Values estimated by a neural network for real and hypothetical materials

Task: estimate the ML-r²SCAN+rVV10 result for cubic PbS(110) with a tetragonal Ba$_2$ZrO$_4$(001) overlayer (remark: this method failed a lab check).
Answer: W$_{sep}$ 0.61 J m⁻²